Machine-learning estimates, not calculations

{"compound": "hexagonal Ru7B3 (0001) on top of cubic LaCd (100)", "method": "surrogate r2SCAN+rVV10", "W_sep [J m⁻²]": 4}
{"compound": "rutile-type IrO2 (110) on top of tetragonal CoGa3 (100)", "method": "surrogate r2SCAN+rVV10", "W_sep [J m⁻²]": 2.9}